Machine-learning estimates, not calculations

Crystal; Space group; Case; Method; Remark; Result
m-ZrO2; -; substitutional Ba impurity at the Zr site complexed with a substitutional Nb impurity at the Zr site; surrogate HSE; shallow levels aren't counted; (1−/2−) charge transition level below the CBM 0.98 eV
diamond cubic Si; Fd-3m, cubic; Pt substitutional complexed with Cl at an interstitial site; surrogate HSE; shallow levels aren't counted; (0/1−) charge transition level below the CBM 0.21 eV
hexagonal BN; -; B monovacancy complexed with Li at an interstitial site; ML-HSE; shallow levels aren't counted; (0/1−) charge transition level below the CBM 4.1 eV
2H-WSe2; -; substitutional Ta impurity at the W site complexed with a substitutional Ti impurity at the W site; ML-estimated HSE; shallow levels aren't counted; (0/1−) charge transition level below the CBM 1.32 eV
beta-Si3N4; -; antisite Si on the N sublattice complexed with vanadium at an interstitial site; estimated HSE; shallow levels aren't counted; (0/1−) charge transition level below the CBM 1.21 eV
beta-Ga2O3; C2/m; Ba on Ga's site next to Sc on Ga's site; surrogate HSE; shallow levels aren't counted; (1+/0) charge transition level below the CBM 3.19 eV
rutile SnO2; -; substitutional Nb impurity at the Sn site complexed with a substitutional Si impurity at the Sn site; ML-estimated HSE; shallow levels aren't counted; (2+/1+) charge transition level below the CBM 2.62 eV
monoclinic HfO2; -; substitutional C impurity at the O site complexed with a substitutional W impurity at the Hf site; ML-estimated HSE; shallow levels aren't counted; (6+/4+) charge transition level below the CBM 3.67 eV
C-type Y2O3; -; substitutional Mn impurity at the Y site complexed with a substitutional Se impurity at the O site; surrogate HSE; shallow levels aren't counted; (4+/3+) charge transition level below the CBM 5.33 eV
rock-salt MgO; -; substitutional P impurity at the Mg site complexed with Cl at an interstitial site; ML-estimated HSE; shallow levels aren't counted; (4+/3+) charge transition level below the CBM 4.79 eV
sinoite (Si2N2O); -; substitutional C impurity at the N site complexed with a substitutional In impurity at the Si site; ML-estimated HSE; shallow levels aren't counted; (1+/0) charge transition level below the CBM 6.13 eV
rutile (TiO2); -; substitutional Al impurity at the Ti site complexed with C at an interstitial site; ML-estimated HSE; shallow levels aren't counted; (3+/1+) charge transition level below the CBM 1.09 eV